Estimates for ideal, clean interfaces

Crystal & Theory & Remark & Work of separation W$_{sep}$ [J/m2] \\
\hline
orthorhombic RuP$_{2}$(001)/cubic KBr(110) stack & ML-predicted r2SCAN+rVV10 & - & 0.54 \\
P42/ncm AuI(001) on Fd-3m Si(100) & ML-predicted r2SCAN+rVV10 & - & 0.69 \\
fcc Pt(110)/hexagonal Hf(0001) stack & ML-predicted r2SCAN+rVV10 & - & 6.6 \\
fcc Cu(100)/cubic LuRh$_{2}$(100) stack & ML-predicted r2SCAN+rVV10 & - & 3.76 \\
orthorhombic RuB$_{2}$(100)/bcc Ta(100) stack & ML-predicted r2SCAN+rVV10 & - & 4.94 \\
rock-salt CdO(100)/tetragonal Sr$_{2}$TiO$_{4}$(001) stack & ML-predicted r2SCAN+rVV10 & - & 0.99 \\
cubic CoGa(110)/orthorhombic LaInO$_{3}$(001) stack & ML-predicted r2SCAN+rVV10 & this method failed a lab check: work of separation & 1.71 \\
rhombohedral MoB$_{2}$(10$\bar{1}$4)/orthorhombic ScAlO$_{3}$(100) stack & ML-predicted r2SCAN+rVV10 & this method failed a lab check: work of separation & 1.56 \\
tetragonal TiAl$_{3}$(112)/trigonal SiO$_{2}$(10$\bar{1}$0) stack & ML-predicted r2SCAN+rVV10 & this method failed a lab check: work of separation & 2.89 \\
cubic YPt$_{3}$(100)/tetragonal WSi$_{2}$(101) stack & ML-predicted r2SCAN+rVV10 & - & 4.45 \\
hexagonal Ru(0001)/orthorhombic Sr$_{3}$GeO(100) stack & ML-predicted r2SCAN+rVV10 & this method failed a lab check: work of separation & 1.82 \\
hexagonal Ti$_{3}$Se$_{4}$(11$\bar{2}$0)/orthorhombic PtSi(101) stack & ML-predicted r2SCAN+rVV10 & - & 1 \\
1T'-MoTe$_{2}$(001)/cubic LiZn(100) stack & ML-predicted r2SCAN+rVV10 & - & 0.82 \\
P-6m2 WC(10-10) on P-6m2 WN(10-10) & ML-predicted r2SCAN+rVV10 & - & 3.54 \\
hexagonal MgB$_{2}$(10$\bar{1}$1)/fcc Au(100) stack & ML-predicted r2SCAN+rVV10 & - & 2.49 \\
orthorhombic BaPbO$_{3}$(100)/SiO$_{2}$(100) [P4$_{1}$2$_{1}$2] stack & ML-predicted r2SCAN+rVV10 & - & 2.82 \\